Task: estimate the ML-r2SCAN meta-GGA result for the Ba-Ca-Ag-Sn compound BaCa2Ag2Sn2 (#166).
Answer: CIE 1976 lightness 76

Task: estimate the ML-r2SCAN meta-GGA result for Pd7InBi2Te2 (palladium indium bismuth telluride) (#139).
Answer: CIE 1976 lightness 86

Task: estimate the ML-r2SCAN meta-GGA result for SrLiLaV3In4 (P-6m2).
Answer: CIE 1976 lightness 77

Task: estimate the ML-r2SCAN meta-GGA result for ordered Zr0.5Ti0.5Si7 (#65).
Answer: CIE 1976 lightness 78

Q: What does ML-r2SCAN meta-GGA give for Al4Pd9Ru3Rh2 (P3m1)?
A: The CIE 1976 lightness is 84.

Q: What does ML-r2SCAN meta-GGA give for Al3V12Si6IrPd3 (Pmmm)?
A: The CIE 1976 lightness is 79.

Task: estimate the ML-r2SCAN meta-GGA result for AlV2Ag3Sn2Ru (Cmmm).
Answer: CIE 1976 lightness 79

Q: What does ML-r2SCAN meta-GGA give for LaRh5SbGe2 (P4/mmm)?
A: The CIE 1976 lightness is 78.

Q: What does ML-r2SCAN meta-GGA give for the Sr-Au-In compound Sr2Au2In3 (#12)?
A: The CIE 1976 lightness is 84.

Q: What does ML-r2SCAN meta-GGA give for MgNiSi2 (magnesium nickel silicide) (#11)?
A: The CIE 1976 lightness is 74.

Task: estimate the ML-r2SCAN meta-GGA result for the Ca-Ti-Co compound Ca4TiCo (#123).
Answer: CIE 1976 lightness 80

Task: estimate the ML-r2SCAN meta-GGA result for the Pd-Au-Sn compound Pd3Au2Sn (#65).
Answer: CIE 1976 lightness 80

Task: estimate the ML-r2SCAN meta-GGA result for Sc10Ga3Ni3BPd5 (#146).
Answer: CIE 1976 lightness 75

Task: estimate the ML-r2SCAN meta-GGA result for Y8Zn5Ge8Os2Pt8 (I4/mmm).
Answer: CIE 1976 lightness 74

Q: What does ML-r2SCAN meta-GGA give for the Pd-Cu-Zn compound Pd4Cu4Zn (#139)?
A: The CIE 1976 lightness is 82.

Task: estimate the ML-r2SCAN meta-GGA result for Mg4As6PdPt8N (#115).
Answer: CIE 1976 lightness 74

Q: What does ML-r2SCAN meta-GGA give for Sr6Ti3V24PtRh4 (Pmc21)?
A: The CIE 1976 lightness is 79.

Q: What does ML-r2SCAN meta-GGA give for CaNi2InSi (calcium nickel indium silicide) (#129)?
A: The CIE 1976 lightness is 80.

Task: estimate the ML-r2SCAN meta-GGA result for the Ba-La-Zn compound BaLa2Zn4 (#71).
Answer: CIE 1976 lightness 83

Task: estimate the ML-r2SCAN meta-GGA result for W3Ga4Zn3MnHf4 (#8).
Answer: CIE 1976 lightness 77

Task: estimate the ML-r2SCAN meta-GGA result for Pd8P2Te (#12).
Answer: CIE 1976 lightness 77

Task: estimate the ML-r2SCAN meta-GGA result for the Sc-Sn-Ga compound Sc2Sn2Ga3 (#63).
Answer: CIE 1976 lightness 83

Q: What does ML-r2SCAN+rVV10 give for LaSnO (P-31m)?
A: The CIE 1976 lightness is 72.

Q: What does ML-r2SCAN meta-GGA give for the Nb-In-Ga compound Nb2InGa2 (#65)?
A: The CIE 1976 lightness is 76.

Task: estimate the ML-r2SCAN meta-GGA result for YCaNbN3 (yttrium calcium niobium nitride) (#11).
Answer: CIE 1976 lightness 56

Q: What does ML-r2SCAN meta-GGA give for La5Zr5Al6Si2Ni8 (P63/mmc)?
A: The CIE 1976 lightness is 79.

Q: What does ML-r2SCAN meta-GGA give for the Pd-Pt-Al compound PdPtAl (#194)?
A: The CIE 1976 lightness is 81.

Q: What does ML-r2SCAN meta-GGA give for the Mg-Ni-Be compound MgNi5Be4 (#12)?
A: The CIE 1976 lightness is 80.

Q: What does ML-r2SCAN+rVV10 give for La6As3Hf2Te (C2/m)?
A: The CIE 1976 lightness is 67.

Task: estimate the ML-r2SCAN meta-GGA result for YbIr3Sb (ytterbium iridium antimonide) (#221).
Answer: CIE 1976 lightness 79

Task: estimate the ML-r2SCAN meta-GGA result for the W-Mn-Fe-Al compound WMnFeAl (#216).
Answer: CIE 1976 lightness 82

Q: What does ML-r2SCAN meta-GGA give for the Sr-Rh-Al compound SrRhAl9 (#194)?
A: The CIE 1976 lightness is 85.